triclinic TiSiSe3 (No. 2) by ML-r2SCAN+rVV10 => hole effective mass mp* 2.90 m0
tetragonal CsCu(GaF4)Cl2 (No. 115) by ML-r2SCAN meta-GGA => hole effective mass mp* 4.2 m0
Mg3Co3Ni2Pd3O14 (Cm) by ML-r2SCAN+U => hole effective mass mp* 4.2 m0
orthorhombic Cs2RbPSe4 (No. 44) by ML-r2SCAN meta-GGA => hole effective mass mp* 2.30 m0
triclinic C6H12InV2O4 (No. 2) by ML-r2SCAN+rVV10 => hole effective mass mp* 17.9 m0
monoclinic KPr(SO4)2 (No. 14) by ML-r2SCAN meta-GGA => hole effective mass mp* 13.1 m0
monoclinic YZn2MoO6 (No. 14) by ML-r2SCAN meta-GGA => hole effective mass mp* 5.2 m0
Mg15ZnNb32O96 (C2) by ML-r2SCAN meta-GGA => hole effective mass mp* 8.0 m0
orthorhombic SrDy2S4 (No. 62) by ML-r2SCAN meta-GGA => hole effective mass mp* 0.93 m0
triclinic Sn(AsO4)(OH) (No. 2) by ML-r2SCAN meta-GGA => hole effective mass mp* 3.7 m0
orthorhombic Sr3Te2O (No. 71) by ML-r2SCAN+rVV10 => hole effective mass mp* 0.65 m0
Cs6Sn3I10Br5F3 (P-1) by ML-r2SCAN+rVV10 => hole effective mass mp* 2.08 m0